Values estimated by a neural network for materials that may not exist (not calculations)

- LaIn2Ge in P4/mmm: ML-r²SCAN plasma frequency 6.41 eV
- GdAc3O6 in Ia-3, diffusion of interstitial Ac, ion charge: 3, path: the easiest: ML-HSE06 on a learned potential's paths migration barrier 1.01 eV
- AlPSb (Sb fraction 0.8125)/In0.625Al0.375P0.375Sb0.625 interface on a (001) InAs substrate: ML-HSE06+SOC (remark: this method failed a lab check) hole barrier from the first layer into the second -0.15 eV
- C14H14CoN2O4 in P-1, C and H on each other's sites, charge: 0: ML-r²SCAN energy to exchange two nearby atoms 1.26 eV
- ReB2 on top of α-Ga2O3(0001): ML-r2SCAN with HSE06 band edges (remark: this method failed a lab check) electron barrier 0.41 eV
- ZrAlOx glass (Zr:Al = 95:5): ML-r2SCAN+rVV10 (remark: a learned potential made the glass) formation energy -3.64 eV/atom
- IrIn3Hf3Sr in Pmma: ML-r²SCAN shear modulus 41.2 GPa
- Al2Co3Si in Cmmm: ML-PBEsol resistivity at 300 K 7.1 μΩ cm
- Pd2Ga on top of InAs(110): ML-r2SCAN with HSE06 band edges (remark: this method failed a lab check) electron barrier -0.37 eV
- PbTiO3/PbTi0.25Ge0.75O3 interface on a (001) LaAl0.5Ga0.5O3 substrate: an ML model of a dielectric-dependent hybrid+SOC (remark: this method failed a lab check) electron barrier from the first layer into the second 0.20 eV
- Nd3In2SiPd (20-1) in C2/m: ML-r²SCAN surface energy 0.85 J/m²
- Ge–As–Se glass (9 at.% Ge, 27 at.% As and 64 at.% Se): ML-r2SCAN+rVV10 (remark: a learned potential made the glass) density 4.30 g/cm³